# Surrogate-model predictions for known or invented materials

Compound, Symmetry, System, Theory, Vacuum work function [eV]
Ga2CrV5, "I4/mmm, #139", (101) face, ML-DFT-r2SCAN, 4.0